Machine-learning estimates for materials that may not exist (not calculations)

Rb₃Nb₃BiSI₄Cl₉ (C2) | ML-r2SCAN+rVV10 | bulk elastic modulus 17 GPa
Rb₂BaSiO₄ (P2₁3), (302) surface plane | ML-r²SCAN | surface energy per unit area 0.5 J m⁻²
Sr₂Y₄Cu₃Ag₉ (Cmmm) | ML-r²SCAN | estimated E_gap 0.0 eV
Pt2Ge on Ga2AsP(001) | ML-r²SCAN | areal energy density of the interface 0.4 J m⁻²
La₉Nd₃GaFe₃O₂₄ (Cm) | ML-r²SCAN | shear elastic modulus 54 GPa
CeNb₆In₉Fe₄W (P3̄m1) | ML-GGA-PBEsol | ρ(300 K) 95 μΩ·cm
orthorhombic PtO₂(110) deposited on thortveitite-type In₂Si₂O₇(010), fit 2 | ML-r2SCAN+rVV10 (remark: this method failed a lab check) | work per unit area to separate the interface into two free surfaces 1.2 J m⁻²
RbKAu₄P₂ (P1̄) | ML-r2SCAN+rVV10 | average electron effective mass 0.3 m₀
Mo₅Si₃(101)/Fe(110) interface | ML-r2SCAN+rVV10 (remark: this method failed a lab check) | reversible work per unit area to separate the interface into two free surfaces 4.5 J m⁻²
Ti3Cu4 on InGaP2(001) | ML-r²SCAN | areal energy density of the interface -0.8 J m⁻²
RbAcSiO₄ (P2₁/m) | ML-r²SCAN (remark: without LO-TO splitting) | highest phonon wavenumber at q = 0 (without LO–TO splitting) 960 cm^-1
V₅ZnZr₆ (Cmmm) | ML-r²SCAN | bare plasma frequency ωpl 2.3 eV
YS2 (P21/c) | ML-r2SCAN and r2SCAN+rVV10 | total (electronic + ionic) dielectric constant 20
a-FeYHf (atomic ratio Fe:Y:Hf = 53:32:15) | ML-r²SCAN (remark: a learned potential made the glass) | energy of formation 0.1 eV atom⁻¹
melt-quenched amorphous Ga–Mg–O–N (28.1 at.% Ga, 18.7 at.% Mg, 37.8 at.% O and 15.4 at.% N) | ML-r²SCAN (remark: a learned potential made the glass) | static relative permittivity 12
InAl7N8 (Cm), interstitial N, in the growth that favours it most | ML-r2SCAN with HSE06 band edges (remark: further charges may be stable) | defect formation energy with EF halfway between the VBM and CBM 5.2 eV
BeCF₆ (C2/c) | ML-r²SCAN | bulk elastic modulus 10 GPa
HfZrTiSi₄SbPd (Amm2) | ML-r²SCAN | estimated E_gap 0.0 eV
C₇H₁₄MnO₁₂ (P1̄) | ML-r2SCAN+U and HSE06 | electronic contribution to the dielectric constant 2.6
melt-quenched amorphous La₂₁.₇Ta₁₀.₁Ga₂.₉Mg₁.₄O₆₃.₈ | ML-r²SCAN (remark: a learned potential made the glass) | estimated E_gap (incl. tail states) 4.0 eV
InYP₂Se₆ (P2₁) | ML-r2SCAN+rVV10 | effective mass of a hole (m*h) 1.0 m₀
Cu2InAlSe3S (P1) | an ML model of an optimally tuned hybrid with spin-orbit coupling | estimated E_gap 1.7 eV
Si covered by a-Mg₀.₈Ta₀.₂O₁.₃ | ML-r2SCAN with hybrid band edges (remark: a learned potential made the glass; this method failed a lab check) | ΔEc (barrier for electrons) 1.5 eV
NaUTaO₆ (Pnma), (101) surface plane | an ML model of the study of adsorption in HSE06 (starting from r2SCAN's structures) | HSE06-calculated hydrogen adsorption energy ΔE_H -0.9 eV